Output of a DFT surrogate for real and hypothetical materials (not first-principles results):

Cd(0001) on MgO(001) (rock salt structure) by ML-r²SCAN+rVV10 with HSE06 band edges => electron barrier 3.58 eV